ML-r2SCAN+rVV10 predicts that amorphous (ZnO)0.87(K2O)0.13 (remark: a learned potential made the glass) has an E of 60 GPa. ML-DFT (r2SCAN) predicts that trigonal Sr7MgBe13As14 (strontium magnesium beryllium arsenide) [P3] (remark: without LO-TO splitting) has a highest-frequency Γ mode without LO–TO splitting of 563 cm^-1. ML-hybrid DFT (HSE06) gives the (100) surface plane of tetragonal GeO2 [I4_1/amd] (from the bulk band edges) an IP of 9.45 eV. ML-r2SCAN+rVV10 gives orthorhombic NaGdAgHgTe3 [P2_12_12_1] a bulk modulus B of 35.4 GPa. ML-HSE06+SOC gives Al0.1875Ga0.8125As/Hg0.375Mg0.625S on GaAs(110) (remark: this method failed a lab check) a valence band offset of Al0.1875Ga0.8125As with respect to Hg0.375Mg0.625S of 1.43 eV. ML-r2SCAN+rVV10 predicts that amorphous (La2O3)0.538(TiO2)0.462 (remark: a learned potential made the glass) has a formation energy per atom of -3.66 eV per atom. ML-DFT (r2SCAN) predicts that cubic Ca4ThTe4S3 [Pm-3n] has a room-temperature resistivity of 55 uOhm cm. ML-r2SCAN+rVV10 on a learned potential's paths gives interstitial Be diffusion in rhombohedral HgBe7Te8 (mercury beryllium telluride) [R32] (ion charge: 2, path: the easiest) a diffusion energy barrier of 0.53 eV.